Rough figures, taken from calculations and perturbed at random

The bismuth-bismuth pair (Bi<sub>Si</sub>–Bi<sub>Si</sub>) in diamond cubic Si was studied in approximate HSE06 hybrid DFT, where its (+/0) level relative to the valence band maximum equals 0.67 eV. The fluorine-carbon pair (F<sub>i</sub>–C<sub>O</sub>) in monoclinic HfO<sub>2</sub> (P2<sub>1</sub>/c) was studied in approximate HSE06 hybrid DFT (remark: the host may rearrange around C_O–F_i(-1); C_O–F_i can rearrange into a lower defect), where its (-/3-) level relative to the valence band maximum equals 3.05 eV. The aluminum-aluminum pair (Al<sub>Si</sub>–Al<sub>Si</sub>) in zircon-type HfSiO<sub>4</sub> was studied in approximate HSE06 hybrid DFT, where its (0/2-) level relative to the valence band maximum equals 0.9 eV. The oxygen-carbon pair (O<sub>C</sub>–C<sub>Si</sub>) in 4H-SiC (P6<sub>3</sub>mc) was studied in approximate HSE06 hybrid DFT, where its binding energy of the complex ((C<sub>Si</sub>–O<sub>C</sub>)<sup>•</sup> from C<sub>Si</sub><sup>×</sup> + O<sub>C</sub><sup>•</sup>, positive if bound) equals 2.23 eV. Within approximate HSE06 hybrid DFT, the vacancy-titanium pair (V<sub>O</sub>–Ti<sub>Zr</sub>) in monoclinic ZrO<sub>2</sub> (P2<sub>1</sub>/c) is found to have a binding energy of the complex ((Ti<sub>Zr</sub>–V<sub>O</sub>)<sup>×</sup> from Ti<sub>Zr</sub>′ + V<sub>O</sub><sup>•</sup>, positive if bound) of 0.45 eV. Interstitial H next to interstitial O in alpha-quartz SiO2 (P3221) was studied in approximate HSE06 hybrid DFT, where its binding energy of the complex ((H<sub>i</sub>–O<sub>i</sub>)<sup>•</sup> from H<sub>i</sub><sup>•</sup> + O<sub>i</sub><sup>×</sup>, positive if bound) equals 0.4 eV. Within approximate r2SCAN meta-GGA, vacancy-mediated gallium diffusion on the iridium sublattice in fcc Ir (Fm-3m) is found to have a 3D migration barrier of 2.31 eV. Within approximate HSE06 hybrid DFT, the yttrium-aluminum pair (Y<sub>Ti</sub>–Al<sub>Ti</sub>) in anatase TiO<sub>2</sub> (remark: the host may rearrange around Al_Ti–Y_Ti(+1); a lower state of Al_Ti–Y_Ti(+1) may be missing; the host may rearrange around Y_Ti(+1)) is found to have a binding energy of the complex ((Al<sub>Ti</sub>–Y<sub>Ti</sub>)<sup>•</sup> from Al<sub>Ti</sub><sup>×</sup> + Y<sub>Ti</sub><sup>•</sup>, positive if bound) of 1.47 eV.